Estimates for ideal, clean interfaces

Task: estimate the ML-estimated r2SCAN+rVV10 result for Pnma PtSi(011) on I4/mmm VNi3(001).
Answer: ideal work of separation 3.7 J/m^2

Q: What does ML-estimated r2SCAN+rVV10 give for a film of P-3m1 CaMg2N2(0001) on P-3m1 Mg3Sb2(0001)?
A: The ideal work of separation is 1.1 J/m^2.

Q: What does ML-estimated r2SCAN+rVV10 give for P63/mmc WB2(10-12) on I41/amd CaCrO4(110) (remark: this method failed a lab check: work of separation)?
A: The ideal work of separation is 1.5 J/m^2.

Q: What does ML-estimated r2SCAN+rVV10 give for a film of Fd-3m LaPt2(100) on Pm-3m TiIr3(100)?
A: The ideal work of separation is 4.1 J/m^2.

Q: What does ML-estimated r2SCAN+rVV10 give for the interface between Mg(0001) and SrO(110) (remark: this method failed a lab check: a work of adhesion's change between two substrates)?
A: The ideal work of separation is 1.3 J/m^2.

Q: What does ML-estimated r2SCAN+rVV10 give for a film of P6_3/mmc Zr(10-10) on P6_3/mmc Be(0001)?
A: The ideal work of separation is 3.5 J/m^2.

Q: What does ML-estimated r2SCAN+rVV10 give for a film of Fm-3m ZrB12(111) on Fm-3m KF(100) (remark: this method failed a lab check: work of separation)?
A: The ideal work of separation is 0.4 J/m^2.

Task: estimate the ML-estimated r2SCAN+rVV10 result for P63/mmc Zn(0001) on P-3m1 Zr5Te6(10-11).
Answer: ideal work of separation 0.6 J/m^2

Task: estimate the ML-estimated r2SCAN+rVV10 result for P-3m1 AgScSe2(10-10) on P21/m TiS3(001).
Answer: ideal work of separation 0.3 J/m^2

Q: What does ML-estimated r2SCAN+rVV10 give for Pm-3m CsPbCl3(100) on R-3 CaSnO3(10-14)?
A: The ideal work of separation is 0.8 J/m^2.

Q: What does ML-estimated r2SCAN+rVV10 give for a film of P6_3/mmc AlTi4N3(0001) on Fd-3m LaRh2(111)?
A: The ideal work of separation is 3.1 J/m^2.

Task: estimate the ML-estimated r2SCAN+rVV10 result for a film of Fd-3m LuIr2(100) on Fm-3m Cu(111).
Answer: ideal work of separation 3.6 J/m^2

Q: What does ML-estimated r2SCAN+rVV10 give for a film of Fm-3m InTe(100) on Cmcm ZrSi(111)?
A: The ideal work of separation is 1.1 J/m^2.

Q: What does ML-estimated r2SCAN+rVV10 give for the interface between TiAl(101) and corundum-structured In2O3(11−20) (remark: this method failed a lab check: a work of adhesion's change between two substrates)?
A: The ideal work of separation is 3.3 J/m^2.

Q: What does ML-estimated r2SCAN+rVV10 give for a film of Fm-3m HoN(100) on Fd-3m Lu2Ti2O7(110)?
A: The ideal work of separation is 1.2 J/m^2.

Q: What does ML-estimated r2SCAN+rVV10 give for a film of I-42d CuInTe2(110) on Fm-3m Cs2SnCl6(110)?
A: The ideal work of separation is 0.2 J/m^2.

Q: What does ML-estimated r2SCAN+rVV10 give for a film of I-42m Cu2CdSnS4(001) on I-42m Cu2ZnGeSe4(001)?
A: The ideal work of separation is 0.6 J/m^2.

Task: estimate the ML-estimated r2SCAN+rVV10 result for a film of Pnnm CaBr2(010) on Pa-3 RuTe2(110).
Answer: ideal work of separation 0.7 J/m^2

Task: estimate the ML-estimated r2SCAN+rVV10 result for a film of P6_3/mcm Sc5Si3(0001) on Ccce AuSn4(001).
Answer: ideal work of separation 2.3 J/m^2

Task: estimate the ML-estimated r2SCAN+rVV10 result for a film of Pnnm FeAs2(101) on Pbca PdSe2(001).
Answer: ideal work of separation 1.5 J/m^2

Task: estimate the ML-estimated r2SCAN+rVV10 result for a film of Pm-3m VIr3(100) on P6_3/mcm Sc5Si3(10-10).
Answer: ideal work of separation 5.1 J/m^2

Q: What does ML-estimated r2SCAN+rVV10 give for R-3m GaGeTe(0001) on Cmc21 K2S3(110)?
A: The ideal work of separation is 0.2 J/m^2.

Q: What does ML-estimated r2SCAN+rVV10 give for Pm-3m TiIr3(100) on I-4 Cu2ZnSnS4(100) (remark: this method failed a lab check: work of separation)?
A: The ideal work of separation is 3.2 J/m^2.

Task: estimate the ML-estimated r2SCAN+rVV10 result for Pm-3n Mo3Ga(100) on Fm-3m VH2(111).
Answer: ideal work of separation 3.2 J/m^2

Q: What does ML-estimated r2SCAN+rVV10 give for Fm-3m AcH2(110) on Fd-3m ZnCr2O4(110) (remark: this method failed a lab check: work of separation)?
A: The ideal work of separation is 2.6 J/m^2.

Q: What does ML-estimated r2SCAN+rVV10 give for a film of Fd-3m ZrW2(111) on Pmn2_1 WTe2(001)?
A: The ideal work of separation is 1.9 J/m^2.

Q: What does ML-estimated r2SCAN+rVV10 give for a film of Fm-3m Cu(100) on R-3c Fe2O3(0001) (remark: this method failed a lab check: work of separation)?
A: The ideal work of separation is 1.9 J/m^2.

Task: estimate the ML-estimated r2SCAN+rVV10 result for a film of I-4 Cu2ZnSnS4(001) on Cmc2_1 Ca3Ti2O7(100).
Answer: ideal work of separation 1.2 J/m^2

Q: What does ML-estimated r2SCAN+rVV10 give for a film of Pnma IrGe(011) on R-3m NaHF2(11-20) (remark: this method failed a lab check: work of separation)?
A: The ideal work of separation is 0.6 J/m^2.

Task: estimate the ML-estimated r2SCAN+rVV10 result for a film of I4/mmm In(110) on P6_3/mmc Zr(10-11).
Answer: ideal work of separation 2.7 J/m^2

Q: What does ML-estimated r2SCAN+rVV10 give for a film of P6_3/mmc Ti3AlC2(0001) on Fm-3m Ir2P(100)?
A: The ideal work of separation is 6.2 J/m^2.

Q: What does ML-estimated r2SCAN+rVV10 give for F-43m CdSe(110) on P21/c ZrO2(11-1)?
A: The ideal work of separation is 0.6 J/m^2.